ML-r²SCAN with HSE06 band edges predicts that a Ga atom occupying a Mg lattice site (Ga$_{Mg}$) in MgF$_2$ (magnesium fluoride) (P4$_2$/mnm) (in the growth that favours it most) (remark: further charges may be stable) has a formation energy with Fermi level in mid gap of -0.53 eV.

ML-r²SCAN, without spin-orbit coupling, over all directions gives Cu$_2$Al$_2$MnGeO$_6$ (P6$_3$mc) an electron effective mass of 0.58 electron masses.

ML-r²SCAN+U gives Li5Fe5Mo6Se8O44 (I-4) a bulk modulus of 47.9 GPa.

ML-HSE06 predicts that a vacant Cu site (Va$_{Cu}$) in Y$_3$Cu$_3$Sb$_4$ (yttrium copper antimonide) (I$\bar{4}$3d) (remark: further charges may be stable) has a transition level above valence band (0/-1) of 0.00 eV.

ML-r2SCAN predicts that a (0 1 0)-oriented surface of YCo$_2$RhB$_2$ (yttrium cobalt rhodium boride) (Cmmm) has a work function of 3.24 eV.

ML-r2SCAN gives non-crystalline Sr$_{0.66}$Si$_{0.34}$O$_{0.67}$N$_{0.447}$ (remark: a learned potential made the glass) an estimated gap with tail states of 2.14 eV.

ML-r²SCAN+rVV10 gives the I4/mcm Ni$_2$B(101)/Pm$\bar{3}$m FeNi$_3$(100) interface (remark: this method failed a lab check) a work of separation of 4.72 J/m².

ML-r²SCAN+rVV10 gives non-crystalline 37.7Al$_2$O$_3$-47.8ZrO$_2$-7.2P$_2$O$_5$-7.2SrO (mol%) (remark: a learned potential made the glass) a density of 3.97 g/cm³.

ML-r²SCAN+rVV10 with HSE06 band edges predicts that P43212 SiO2(001) on P-62m CaAgP(10-10) has a valence offset (film less substrate) of -4.97 eV.

ML-HSE06 + spin-orbit coupling predicts that the interface of SiGe (71.875% Ge) with SiGe (28.125% Ge) on Ge(001) (remark: this method failed a lab check) has an electron barrier from the first layer into the second of -0.44 eV.

ML-HSE06 predicts that Cr$_3$NbS$_8$ (chromium niobium sulfide) (Cm) has an estimated band gap of 0.00 eV.

ML-r²SCAN+D3 gives non-crystalline Ge$_{18}$Sb$_6$Se$_{52}$Te$_{24}$ (remark: a learned potential made the glass) a formation energy of -0.08 eV/atom.

ML-r2SCAN gives Tl$_2$TiLi$_6$SeO$_9$ (P2$_1$/c) a static dielectric constant of 19.6.

ML-r2SCAN gives NiCa2V2O8 (R-3) (at 300 K) an isotopically pure lattice thermal conductivity of 2.38 W/(m K).

ML-r²SCAN+rVV10 predicts that BL VOCl$_2$ (remark: this method failed a lab check) has a work of separation of 0.215 J/m².

ML-HSE06 on a learned potential's paths gives vacancy-mediated Sb self-diffusion in Sb$_2$O$_3$ (antimony trioxide) (P$\bar{4}$2$_1$c) (ion charge: 3, path: the easiest) a migration barrier of 0.85 eV.